Surrogate-model predictions for possibly hypothetical materials:

When a-SiSrTaON (23.3 at.% Si, 10.7 at.% Sr, 5.5 at.% Ta, 39.3 at.% O and 21.2 at.% N) is calculated with ML-r2SCAN (remark: a learned potential made the glass), the energy of formation per atom is -2.34 eV/atom.
We ran ML-r2SCAN on amorphous Hf90Sr10 oxide (remark: a learned potential made the glass) and found that its ε_s is 18.2.